Estimates only: a machine-learned model predicted what each named method would give, and no value below is a calculation or measurement. Some random noise has been added.

ML-r2SCAN predicts the interfacial dopant segregation energy for the Mg_Si substitutional defect at the Si(001) face beneath a layer of YH2 (remark: an idealized interface) to be -1.31 eV.
For MoC(10-10) covered first with C at a coverage of 1.67 ML and then with Ba(110) (remark: not checked against measurements), ML-r2SCAN gives the film-substrate work of separation (including relaxation, with the impurity remaining on the surface where it is more stable) as 2.3 J m⁻².
At the ML-r2SCAN level, the segregation energy per dopant atom for a single Ta interstitial in the interfacial region of AuCu3/Si(001) (remark: an idealized interface) is about -1.59 eV.
Based on ML-r2SCAN+rVV10, the work of separation for Rh(111) deposited over 1.1e15 atoms/cm² of F on Ti-terminated Ti3SiC2(0001) (remark: this method has passed no lab check, and failed one on pairs that react) is estimated at 0.2 J m⁻².
Evaluating the interfacial work of separation (both surfaces relaxed, impurity retained by the one that binds it more strongly) for Ta2C(01-12) covered first with 10.6 atoms/nm² of O and then with TiAl(101) (remark: this method has passed no lab check, and failed one on pairs that react) with ML-r2SCAN+rVV10 gives about 2.7 J m⁻².
We report the ML-HSE06 binding energy (positive if they attract) (between neutral defects) for a substitutional selenium impurity at the germanium site neighboring vanadium at an interstitial site in zincblende SiGe (F-43m, #216, ordered alloy) as 0.8 eV.
ML-HSE06 puts the Eb (neutral defects, > 0 is attractive) for a Br(O)-W(i) pair in bixbyite In2O3 (Ia-3) at -0.8 eV.
System: Cr(110) on MgO(110) with H at 0.42 monolayer coverage between them (remark: not checked against measurements); functional: ML-r2SCAN; relaxed separation work: 1.7 J m⁻².
The work of adhesion (energy per area to part the interface into relaxed surfaces, leaving the impurity where the energy is lower) for La-terminated La2SiO5(010) covered first with 4.8 H atoms per square nanometre and then with Pt(111) (remark: not checked against measurements), according to ML-r2SCAN, is 0.9 J m⁻².
Based on ML-r2SCAN, the relaxed separation work (lower of the values for leaving the impurity on the film or on the substrate) for B-terminated HfB2(0001) covered first with 1.3e15 O atoms per square centimetre and then with W(110) (remark: not checked against measurements) is estimated at about 0.43 J m⁻².
